# Predictions of a model fitted to DFT for possibly hypothetical materials (not first-principles results)

K₂BiSb₃O₁₀ in P4̄m2, no. 115
functional: ML-r²SCAN, quasi-harmonic to first order
mean linear thermal expansion coefficient at 300 K from r2SCAN: 7.2 ppm/°C

Ta₅Si₁₁ in C222, no. 21, (031) surface plane
functional: ML-r²SCAN
E_surf: 2.09 J m⁻²